Machine-learning estimates, not calculations

With ML-estimated r2SCAN+rVV10, we obtain for the hafnium disilicide (101)/cobalt aluminide (110) interface (remark: this method has passed no lab check, and failed one on pairs that react) an interface separation energy of 3.18 J m⁻². Calculations on V₃Sn(100) grown on indium oxide (100) with ML-estimated r2SCAN+rVV10 (remark: this method failed a lab check: work of separation) yield a work of separation per unit area of 3.39 J m⁻². With ML-estimated r2SCAN+rVV10, we obtain for platinum silicide (101) grown on pentatitanium trisilicide (101̄1) a work of separation per unit area of 3.76 J m⁻². With ML-estimated r2SCAN+rVV10, we obtain for R-3m MoB2(10-14) on P63/mmc NbSe2(0001) a work of separation per unit area of 1.23 J m⁻². With ML-estimated r2SCAN+rVV10, we obtain for the hafnium silicate (101)/lanthanum(111) interface (remark: this method failed a lab check: a work of adhesion's change between two substrates) an interface separation energy of 1.89 J m⁻². With ML-estimated r2SCAN+rVV10, we obtain for Pnma Pd3B(001) on P42/n Hf3Ge(100) a work of separation per unit area of 4.17 J m⁻². With ML-estimated r2SCAN+rVV10, we obtain for P-3m1 TiSe2(0001) on R-3m KNdS2(10-11) (remark: this method failed a lab check: work of separation) a work of separation per unit area of 0.29 J m⁻². Calculations on BaAg₅(112̄1) grown on orthorhombic bismuth vanadate (010) with ML-estimated r2SCAN+rVV10 (remark: this method failed a lab check: work of separation) yield a work of separation per unit area of 0.87 J m⁻². With ML-estimated r2SCAN+rVV10, we obtain for I4/mcm Mo2B(101) on I41/amd Sn(101) a work of separation per unit area of 2.97 J m⁻². Calculations on cubic niobium nitride (100) grown on Na₂HgO₂(110) with ML-estimated r2SCAN+rVV10 (remark: this method failed a lab check: work of separation) yield a work of separation per unit area of 2.04 J m⁻². With ML-estimated r2SCAN+rVV10, we obtain for dicobalt silicide (101) grown on tantalum(110) a work of separation per unit area of 5.68 J m⁻². Calculations on boron arsenide (100) grown on CaIr₂P₂(101̄0) with ML-estimated r2SCAN+rVV10 yield a work of separation per unit area of 2.13 J m⁻². With ML-estimated r2SCAN+rVV10, we obtain for diiridium phosphide (111) grown on Pt₂Ge(101̄0) a work of separation per unit area of 3.35 J m⁻². With ML-estimated r2SCAN+rVV10, we obtain for titanium disilicide (001) [Fddd] grown on titanium diboride (0001) a work of separation per unit area of 4.85 J m⁻². Calculations on Ti₂InN(0001) grown on cuprous oxide (111) with ML-estimated r2SCAN+rVV10 (remark: this method failed a lab check: work of separation) yield a work of separation per unit area of 4.82 J m⁻². Calculations on copper(100) grown on RbPrSe₂(0001) with ML-estimated r2SCAN+rVV10 (remark: this method failed a lab check: work of separation) yield a work of separation per unit area of 0.43 J m⁻². Calculations on C2/m TaSb2(10-1) on Pbam Ca2SnO4(010) with ML-estimated r2SCAN+rVV10 (remark: this method failed a lab check: work of separation) yield a work of separation per unit area of 0.86 J m⁻². Calculations on the layered boron nitride-type boron nitride (0001)/tantalum(110) interface with ML-estimated r2SCAN+rVV10 (remark: this method failed its lab check) yield an interface separation energy of 0.43 J m⁻². Calculations on nickel monoboride (010) grown on monoclinic gallium oxide (100) with ML-estimated r2SCAN+rVV10 (remark: this method failed a lab check: work of separation) yield a work of separation per unit area of 1.26 J m⁻². With ML-estimated r2SCAN+rVV10, we obtain for Pm-3m LaZn(110) on R-3c NdAlO3(0001) (remark: this method failed a lab check: work of separation) a work of separation per unit area of 1.69 J m⁻². Calculations on α-W(100) grown on cubic zirconia(111) with ML-estimated r2SCAN+rVV10 (remark: this method failed a lab check: work of separation) yield a work of separation per unit area of 2.68 J m⁻². With ML-estimated r2SCAN+rVV10, we obtain for Bi₄O₇(100) grown on cadmium chloride (0001) a work of separation per unit area of 0.19 J m⁻². Calculations on aluminum nitride (112̄0) grown on K₂Pt(110) with ML-estimated r2SCAN+rVV10 yield a work of separation per unit area of 0.82 J m⁻². With ML-estimated r2SCAN+rVV10, we obtain for rubidium selenide (110) grown on TmNiSb(110) a work of separation per unit area of 0.88 J m⁻².